Calculated results with some random noise added

- diamond cubic Si (Fd-3m), nearest-neighbour configuration of the Pt_Si substitutional defect and substitutional B on the Si site: approximate HSE06 CBM-referenced depth of ε(0/-1) 0.41 eV
- HfZrO4 (Pc), W substituting for Hf with Y substituting for Zr as its nearest neighbour, an ordered alloy: approximate HSE06 charge transition level (+1/0) below the conduction band minimum 2.45 eV
- β-Ga2O3, O vacancy beside S at an O site: approximate HSE06 (remark: S_O–v_O(+6) may not be converged; the host may rearrange around S_O–v_O(+6)) distance of the +6/+4 level below the conduction band 3.41 eV
- rhombohedral perovskite LaAlO3, vacancy of La next to interstitial H: approximate HSE06 (remark: the host may rearrange around v_La–H_i(+2); a lower state of v_La–H_i(+2) may be missing; the host may rearrange around v_La–H_i(+1)) depth of the +2/+1 level below the CBM 4.99 eV